Estimated by a model fitted to DFT

Crystal  Case  Functional  Pair binding energy (neutral pair from neutral constituents, positive = bound) [eV]
monoclinic HfO$_2$  $\mathrm{O_{Hf}}$–$\mathrm{Cu_{i}}$ center  surrogate HSE06  3.79